Within ML-r2SCAN+rVV10 with HSE06 band edges, a cubic YPd3(111) contact on orthorhombic Cu2MgSiSe4(110) (remark: this method failed a lab check) is found to have an n-type barrier height of 0.97 eV. Within ML-r2SCAN+rVV10 with HSE06 band edges, a cubic TiRe(110) contact on rhombohedral ZnGeO3(0001), fit 2 (remark: this method failed a lab check) is found to have an n-type barrier height of 0.28 eV. a cubic TaN(100) contact on hexagonal Sc2O2S(0001) was studied in ML-r2SCAN+rVV10 with HSE06 band edges (remark: this method failed a lab check), where its n-type barrier height equals 0.55 eV. Pm-3m TmIn3(100) on F-43m AlP(110) was studied in ML-r2SCAN+rVV10 with HSE06 band edges (remark: this method failed a lab check; 4f levels left out), where its n-type barrier height equals 0.66 eV. a cubic RuAl(111) contact on Cr2Te5(101) (I4/m) was studied in ML-r2SCAN+rVV10 with HSE06 band edges (remark: this method failed a lab check), where its n-type barrier height equals 0.32 eV. Within ML-r2SCAN+rVV10 with HSE06 band edges, a cubic Au(100) contact on tetragonal Ga2AsP(100) [zincblende (110)], fit 2 (remark: this method failed a lab check) is found to have an n-type barrier height of 1.16 eV. Im-3m V(110) on I-42d CuInSe2(103) was studied in ML-r2SCAN+rVV10 with HSE06 band edges (remark: this method failed a lab check), where its n-type barrier height equals 0.02 eV. a cubic Ta(111) contact on hexagonal CaAgP(10-10) was studied in ML-r2SCAN+rVV10 with HSE06 band edges (remark: this method failed a lab check), where its n-type barrier height equals -0.03 eV. Within ML-r2SCAN+rVV10 with HSE06 band edges, a tetragonal RuO2(101) contact on hexagonal CuScO2(10-10) (remark: this method failed a lab check) is found to have an n-type barrier height of 2.66 eV. Within ML-r2SCAN+rVV10 with HSE06 band edges, Pm-3m HoHg(110) on Pca21 CoAsS(120) (remark: this method failed a lab check; 4f levels left out) is found to have an n-type barrier height of 0.76 eV. a cubic VN(100) contact on orthorhombic K2Se3(100), fit 2 was studied in ML-r2SCAN+rVV10 with HSE06 band edges (remark: this method failed a lab check), where its n-type barrier height equals 0.32 eV. a cubic Cu(110) contact on cubic CaF2(111) was studied in ML-r2SCAN+rVV10 with HSE06 band edges (remark: this method failed a lab check), where its n-type barrier height equals 3.28 eV. Within ML-r2SCAN+rVV10 with HSE06 band edges, a cubic FeRh(110) contact on cubic TaRuSb(100) (remark: this method failed a lab check) is found to have an n-type barrier height of 0.52 eV. a cubic HoRh(110) contact on cubic Gd2O3(110) was studied in ML-r2SCAN+rVV10 with HSE06 band edges (remark: this method failed a lab check; 4f levels left out), where its n-type barrier height equals 1.18 eV. Within ML-r2SCAN+rVV10 with HSE06 band edges, a cubic TaN(100) contact on monoclinic As2S3(010) (remark: this method failed a lab check) is found to have an n-type barrier height of 1.38 eV. a cubic Pt(100) contact on tetragonal PdSe(001) was studied in ML-r2SCAN+rVV10 with HSE06 band edges (remark: this method failed a lab check), where its n-type barrier height equals 0.17 eV. Within ML-r2SCAN+rVV10 with HSE06 band edges, a cubic HfIr3(110) contact on monoclinic GeS2(001) (remark: this method failed a lab check) is found to have an n-type barrier height of 1.61 eV. a cubic TiN(100) contact on orthorhombic Cu2MgSiSe4(010) was studied in ML-r2SCAN+rVV10 with HSE06 band edges (remark: this method failed a lab check), where its n-type barrier height equals 0.29 eV. Within ML-r2SCAN+rVV10 with HSE06 band edges, a trigonal NiTe2(0001) contact on rhombohedral MoS2(0001) (remark: this method failed a lab check) is found to have an n-type barrier height of 0.51 eV. Within ML-r2SCAN+rVV10 with HSE06 band edges, a hexagonal Tl(10-10) contact on hexagonal BeO(11-20) (remark: this method failed a lab check) is found to have an n-type barrier height of 4.40 eV. a cubic Cu(111) contact on cubic ZnAl2S4(100) was studied in ML-r2SCAN+rVV10 with HSE06 band edges (remark: this method failed a lab check), where its n-type barrier height equals 1.03 eV. a cubic LaZn(110) contact on trigonal MgAl2C2(0001) was studied in ML-r2SCAN+rVV10 with HSE06 band edges (remark: this method failed a lab check), where its n-type barrier height equals 1.42 eV. Within ML-r2SCAN+rVV10 with HSE06 band edges, Fm-3m Ir(111) on P63mc AlN(11-20) (remark: this method failed a lab check) is found to have an n-type barrier height of 3.20 eV. a hexagonal Hf5Ge3(10-10) contact on monoclinic BaBiO3(010) was studied in ML-r2SCAN+rVV10 with HSE06 band edges (remark: this method failed a lab check), where its n-type barrier height equals -0.36 eV. Within ML-r2SCAN+rVV10 with HSE06 band edges, Pnnm PtGe2(101) on Ia-3 Pr2O3(110) (remark: this method failed a lab check; 4f levels left out) is found to have an n-type barrier height of 1.88 eV. Within ML-r2SCAN+rVV10 with HSE06 band edges, a cubic SrMg(111) contact on orthorhombic Rb2PtS2(011) (remark: this method failed a lab check) is found to have an n-type barrier height of 0.34 eV. Within ML-r2SCAN+rVV10 with HSE06 band edges, a rhombohedral Ni3C(01-12) contact on cubic LaP(100) (remark: this method failed a lab check) is found to have an n-type barrier height of -0.33 eV. a hexagonal Zr(0001) contact on cubic CdS(110) was studied in ML-r2SCAN+rVV10 with HSE06 band edges (remark: this method failed a lab check), where its n-type barrier height equals -0.09 eV. Within ML-r2SCAN+rVV10 with HSE06 band edges, a tetragonal Sn(110) contact on NbON(11-1) (P21/c) (remark: this method failed a lab check) is found to have an n-type barrier height of 0.38 eV. a cubic HoAs(100) contact on hexagonal CdSe(10-10) was studied in ML-r2SCAN+rVV10 with HSE06 band edges (remark: this method failed a lab check; 4f levels left out), where its n-type barrier height equals 0.20 eV. Within ML-r2SCAN+rVV10 with HSE06 band edges, a tetragonal In(101) contact on monoclinic MgWO4(010) (remark: this method failed a lab check) is found to have an n-type barrier height of 0.62 eV. a hexagonal Ru(0001) contact on rhombohedral AlF3(11-20) was studied in ML-r2SCAN+rVV10 with HSE06 band edges (remark: this method failed a lab check), where its n-type barrier height equals 3.10 eV.